tetragonal TcCsO4 [I41/a] / ML-DFT-r2SCAN / high-frequency dielectric constant 2.65
cubic Te [Pm-3n], dilute limit of Co doping / ML-DFT-r2SCAN / solution energy referenced to the solute's elemental chemical potential 0.19 eV
Zr4Pt13Au3 [Pmm2], neutral Zr vacancy, Zr-rich / ML-DFT-r2SCAN / formation enthalpy 4.74 eV
CsCrF4 [P-62m] / ML-r2SCAN+U and HSE06 / high-frequency dielectric constant 2.30
Li2ZnSiO4 [Pna21] / ML-r2SCAN+U, with HSE06's ε∞ / low-frequency dielectric constant 6.18
a-Si–Sr–Al–O (25.2 at.% Si, 8 at.% Sr, 3.3 at.% Al and 63.4 at.% O) / ML-DFT-HSE06 (remark: a learned potential made the glass) / predicted band gap including tail states 5.47 eV
C10H12N2O3S [P-1] / ML-r2SCAN+rVV10 / hole effective mass 9.3 mₑ
NaTmS2 (10-14) [R-3m]/TiS3 (001) [P21/m] junction, coincidence cell 2 / ML-r2SCAN+rVV10 with HSE06 band edges (remark: 4f levels left out) / Ev(NaTmS2) - Ev(TiS3) 0.21 eV
V2CrS6 (2L) / ML-r2SCAN+rVV10 (remark: this method failed a lab check) / work of separation 0.365 J/m²
InAs/Al0.25Ga0.75As0.25P0.75, coherently strained to (001)-oriented In0.125Al0.875P / ML-HSE06 + spin-orbit coupling (remark: this method failed a lab check) / Ev(InAs) - Ev(Al0.25Ga0.75As0.25P0.75) 0.92 eV
BaTe2 (112) [I4/mcm]/IrP3 (110) [Im-3] interface / ML-r2SCAN+rVV10 (remark: this method failed a lab check) / work of separation 1.31 J/m²
tetragonal AlBe2P5 [I-4] / ML-DFT-r2SCAN / low-frequency dielectric constant 9.5